Machine-learning estimates, not calculations

theta-Al2O3 [C2/m], B on Al's site next to Se on O's site
functional: surrogate HSE06
pair binding energy (neutral defects, > 0 is attractive): 0.99 eV